Estimates, from a fitted model

# ML-estimated mean atomic volume [Å³ per atom]; ML-estimated thermal conductivity [W/(m K)]; ML-estimated Vickers hardness [GPa]; ML-estimated highest Γ-point phonon frequency [cm^-1]; ML-estimated formation enthalpy [eV/at.]
ZnNb2H12C6N14 | 11.7, 2.1, 1.89, 3400, -0.14
AgSmTe2 | 29, 0.9, 1.33, 150, -1.06
C2/c AlBrHo2I4Te2 | 37, 0.53, 1.27, 330, -1.39
AsO6PtSb | 11.2, 11, 8.9, 760, -1.25
F7HfLa | 15.7, 2.4, 3.13, 610, -4.21
CaCu2La2O6 | 12.9, 3.2, 6.0, 620, -2.64
As4Fe3H12O7Si2 | 11.6, 2.4, 2.92, 2500, -0.93
BiLiOS | 17.3, 1.4, 1.64, 540, -1.23